These calculated values have been blurred a little, so none is exact.

We consider B_Si at the a-Zr0.50Si0.50/Si contact (plane 3, site 1, 4 Si neighbours, sample 3), for which the approximate r²SCAN (VASP, relaxed) segregation energy from the bulk is -0.50 eV.
The predicted segregation energy from the bulk for In for Si in plane 1 (site 1, with 4 Si as neighbours) at a contact of amorphous Ti0.50Si0.50 on Si, wide sample 4, using approximate HSE06 (VASP, unrelaxed), is -1.74 eV.
The segregation energy from the bulk for the tin dopant replacing silicon at site 1 of plane 1, next to 3 Ti, 2 Ge and 1 Si atoms, at the interface between Si0.5Ge0.5 and amorphous Ti0.62(Si,Ge)0.38 (sample 3), according to approximate r²SCAN (VASP, unrelaxed), is -0.2 eV.
The short answer is that the approximate HSE06+SOC segregation energy from the bulk for the antimony impurity in a cavity of the amorphous Ti0.50Si0.50 overlayer at its contact with the silicon substrate (site 1, neighbouring 4 Ti and 5 Si, sample 23) is about -1.01 eV.
Evaluating the segregation energy from the bulk for Se for Si in plane 3 (site 1, with 3 Ge and 1 Si as neighbours) at a contact of amorphous Ti0.33(Si,Ge)0.67 on Si0.5Ge0.5, sample 4 with approximate r²SCAN (Ansatz, on VASP's structure, k points: 4) gives -1.15 eV.
Approximate HSE06+SOC segregation energy from the bulk for Se replacing Si in atomic layer 2 of the interface between amorphous Ti0.50(Si,Ge)0.50 and Si0.5Ge0.5 (site 2, coordinated to 2 Ge and 2 Si, wide sample 7): about -2.00 eV.
The approximate r²SCAN (VASP, relaxed) segregation energy from the bulk for substitutional B on Si site 2 (3 Ti and 2 Si neighbors) in the film of the amorphous Ti0.33Si0.67/Si contact (sample 3) is -0.88 eV.
In the case of the selenium impurity occupying germanium site 8 in plane 5, surrounded by 1 Ge and 3 Si, at an amorphous Ti0.50(Si,Ge)0.50 contact on Si0.5Ge0.5 (wide sample 3), the segregation energy from the bulk from approximate HSE06+SOC is about -0.94 eV.
What does approximate r²SCAN (Ansatz, unrelaxed, k points: 4) give for the segregation energy from the bulk of P for Si in the film (site 13, with 6 Ti and 1 Si as neighbours) at a contact of amorphous Ti0.50Si0.50 on Si, sample 8? about -1.27 eV.
If you need the segregation energy from the bulk for Sb for Ge in plane 3 (site 4, with 1 Ti, 1 Ge and 3 Si as neighbours) at a contact of amorphous Ti0.33(Si,Ge)0.67 on Si0.5Ge0.5, sample 4, approximate HSE06+SOC gives about -0.39 eV.
If approximate HSE06+SOC is used for Se_Si at the a-Pt0.50Si0.50/Si contact (plane 2, site 1, 4 Si neighbours, sample 1), the resulting segregation energy from the bulk is about -1.69 eV.
Evaluating the segregation energy from the bulk for B_Si at the a-Ti0.50Si0.50/Si contact (plane 3, site 2, 4 Si neighbours, sample 26) with approximate r²SCAN (Ansatz, unrelaxed, k points: 2) gives -1.03 eV.
Evaluating the segregation energy from the bulk for substitutional Sn on Si site 4 (4 Ti and 2 Si neighbors) in the film of the amorphous Ti0.50Si0.50/Si contact (sample 19) with approximate r²SCAN (VASP, relaxed, spin orbit: False) gives 0.6 eV.
With exchange and correlation described by approximate r²SCAN (VASP, unrelaxed, k points: 2), the segregation energy from the bulk for As_Si at the a-Ti0.50Si0.50/Si contact (plane 4, site 1, 4 Si neighbours, sample 14) is about -0.41 eV.
Here the segregation energy from the bulk for S for Si in the film (site 2, with 5 Ti, 2 Ge and 1 Si as neighbours) at a contact of amorphous Ti0.50(Si,Ge)0.50 on Si0.5Ge0.5, sample 22 is given by approximate r²SCAN (VASP, relaxed) as about -3.15 eV.
Approximate r²SCAN (VASP, relaxed) segregation energy from the bulk for Se_Si at the a-Ti0.50Si0.50/Si contact (plane 3, site 4, 4 Si neighbours, sample 14): -1.76 eV.
What does approximate r²SCAN (VASP, relaxed) give for the segregation energy from the bulk of S for Si in plane 1 (site 3, with 4 Ti and 3 Si as neighbours) at a contact of amorphous Ti0.50Si0.50 on Si, sample 26? -2.52 eV.
Here the segregation energy from the bulk for arsenic replacing silicon at site 1 (surrounded by 3 Ge and 1 Si) in atomic layer 3 of sample 7 of an amorphous Ti0.50(Si,Ge)0.50 contact on Si0.5Ge0.5 is given by approximate HSE06+SOC as about -0.46 eV.
